ML estimates for known or invented materials (not simulated directly):

Within ML-r2SCANh, monoclinic C4H8N2O6U (C2/c) is found to have an enthalpy of formation of -1.05 eV per atom. Within ML-r2SCAN with HSE06 band edges, AuSb2 on BAs(001) (remark: this method failed a lab check) is found to have an electron Schottky barrier of 1.25 eV. Within ML-r2SCAN meta-GGA, hexagonal CeB3N4 (P-62c) is found to have a bulk modulus B of 187 GPa. Within ML-r2SCAN meta-GGA, orthorhombic Lu2Ti2O5Se2 (Cmmm) is found to have an effective mass of electrons of 1.09 m₀. The (001) surface of orthorhombic calcium magnesium germanide (CaMgGe) (Pnma) (from the bulk band edges) was studied in ML-r2SCAN meta-GGA, where its ionization potential equals 2.38 eV. The (100) surface of CdSc2SiP4 (I-4) was studied in ML-RPBE, where its RPBE adsorption energy of OH equals -0.84 eV. Within ML-r2SCAN meta-GGA, monoclinic hafnium germanate (010) (P21/c) is found to have an ionization potential of 7.99 eV. An O interstitial in monoclinic C14H9IN4O2 (P21) was studied in ML-r2SCAN with HSE06 band edges (remark: further charges may be stable), where its E(+/0) - E_VBM equals 0.37 eV.